Surrogate-model predictions

1. ZnO (space group P63mc), N(i)(+3), wurtzite: ML-r2SCAN energy barrier for diffusion (excluding formation) 1.34 eV
2. zinc-blende ZnSe, Fe on interstitial sites carrying total charge +2: ML-estimated HSE06 activation energy for migration 0.65 eV
3. bixbyite Sc2O3, La interstitial in the +3 charge state: ML-predicted r2SCAN diffusion barrier 2.33 eV
4. GaAs, substitutional Ta on the Ga sublattice diffusing with a Ga vacancy in charge state -2, zinc-blende: ML-HSE06 migration barrier 2.09 eV
5. Si2N2O, substitutional C on the N sublattice diffusing with a N vacancy carrying total charge 0, orthorhombic: ML-predicted r2SCAN activation energy for migration 4.6 eV
6. BAs (space group F-43m), interstitially diffusing I in the +1 charge state, zinc-blende: estimated r2SCAN kinetic barrier to long-range diffusion 1.9 eV
7. garnet Y3Al5O12, +1 state of Fe interstitial: ML-predicted r2SCAN long-range migration barrier 0.55 eV
8. rock-salt MgO, P(O) diffusing via V(O) in the 0 charge state: ML-r2SCAN rate-limiting migration barrier 3.9 eV
9. LiTaO3 (space group R3c), interstitial Al atoms in the +1 charge state, rhombohedral: estimated r2SCAN kinetic barrier to long-range diffusion 1.55 eV
10. ZnS, Ni interstitial carrying total charge +2, zinc-blende: ML-r2SCAN migration barrier 0.74 eV
11. ZrO2 (space group P42/nmc), Be(Zr) diffusing via V(Zr) in the -6 charge state, tetragonal: estimated HSE06 migration energy 2.26 eV
12. AlN (space group P63mc), migration of interstitial Ti, wurtzite, charge +1: estimated r2SCAN long-range migration barrier 1.84 eV
13. CdTe (space group F-43m), Sn on Cd moving with a neighbouring V_Cd in the -2 charge state, zinc-blende: ML-r2SCAN long-range migration barrier 1.34 eV
14. Ge, Lu(i) with charge +1, diamond-cubic: ML-r2SCAN diffusion barrier 1.46 eV
15. Al2O3 (space group R-3c), niobium hopping via vacancies, corundum, on Al's site, paired with a vacancy of Al, charge -1: ML-HSE06 diffusion barrier 2.74 eV
16. rock-salt TaC, Mg_C–V_C pair: ML-estimated r2SCAN energy barrier for diffusion (excluding formation) 4.18 eV
17. YF3, 0 state of interstitial Pt, orthorhombic: ML-r2SCAN rate-limiting migration barrier 1.1 eV
18. GaN (space group P63mc), diffusing H interstitials in the -1 charge state, wurtzite: ML-predicted r2SCAN energy barrier for diffusion (excluding formation) 1.7 eV
19. BN, +1 state of Au(i), zinc-blende: surrogate r2SCAN long-range migration barrier 0.95 eV
20. BeO (space group P63mc), migration of interstitial Sb, wurtzite, charge -1: ML-r2SCAN activation energy for migration 1.06 eV
21. TaN (space group P-6m2), Au hopping via vacancies, WC-type, on N's site, paired with a vacancy of N: estimated r2SCAN hopping barrier for long-range diffusion 4.79 eV
22. zinc-blende AlAs, F_As bound to a nearest-neighbour As vacancy, q = -1: ML-predicted r2SCAN migration barrier 2.67 eV
23. β-Ga2O3, +3 state of interstitially diffusing W: ML-r2SCAN energy barrier for diffusion (excluding formation) 1.39 eV
24. C (space group Fd-3m), Fe interstitial in the +3 charge state, diamond-cubic: surrogate r2SCAN migration barrier 2.14 eV
25. GaP, Pd in interstitial configuration in charge state 0, zinc-blende: ML-estimated HSE06 rate-limiting migration barrier 0.44 eV
26. silicon, Cu interstitial with charge -1: ML-estimated HSE06 diffusion barrier 0.57 eV
27. GaSb, Ti_Ga–V_Ga complex, q = -2, zinc-blende: estimated r2SCAN migration barrier 1.74 eV
28. CoSi2, Cu_Si with a neighbouring V_Si, fluorite-type: ML-r2SCAN long-range migration barrier 1.68 eV
29. HfO2, Co_int carrying total charge +3, monoclinic: ML-predicted r2SCAN migration barrier 3.67 eV
30. GeO2, Te_i [+4], α-quartz: ML-HSE06 long-range migration barrier 1.35 eV
31. Y2O3 (space group Ia-3), Lu_Y–V_Y complex in the -3 charge state, bixbyite: ML-estimated r2SCAN rate-limiting migration barrier 2.9 eV
32. La2O3 (space group P-3m1), As migration by the interstitial mechanism, hexagonal, charge +1: ML-HSE06 rate-limiting migration barrier 0.84 eV